Machine-learning estimates, not calculations

| crystal | space group | system | theory | result |
|---|---|---|---|---|
| diamond cubic Si | Fd-3m | N on Si's site next to interstitial vanadium (V, which isn't a vacancy) | ML-predicted DFT-HSE06 | pairing energy (N_Si[-] + vanadium_i[+] -> (N_Si–vanadium_i)[0], energy cost of separating the pair) 2.27 eV |
| alpha-quartz SiO2 | P3221 | N on O's site next to interstitial Cu | surrogate DFT-HSE06 | pairing energy (N_O[0] + Cu_i[+] -> (N_O–Cu_i)[+], energy cost of separating the pair) 1.33 eV |
| A-type lanthanum oxide | - | H–Cu complex (H_i–Cu_i) | surrogate DFT-HSE06 | pairing energy (Cu_i[+] + H_i[-] -> (Cu_i–H_i)[0], energy cost of separating the pair) 0.47 eV |
| ferroelectric orthorhombic hafnium oxide | - | Ni–Sr complex (Ni_i–Sr_Hf) | estimated DFT-HSE06 | pairing energy (Sr_Hf[0] + Ni_i[3+] -> (Sr_Hf–Ni_i)[3+], energy cost of separating the pair) 0.97 eV |